Rh(001)/ZrO2(100) (polar orthorhombic hafnia type) | ML-r2SCAN+rVV10 (remark: this method failed a lab check) | work of adhesion (lesser of the work of separation and twice the metal surface energy): 1.83 J/m^2
ordered Rb1.5Na0.5PtO3 [C2/m] | ML-r2SCAN | r2SCAN band gap without spin-orbit coupling: 1.88 eV
CaAuSb [Pnma] | ML-r2SCAN | Debye temperature from the mean lattice vibrational frequency: 212 K
Li4Sr3Ge2N6 [C2/m] | ML-r2SCAN | B/G ratio: 1.54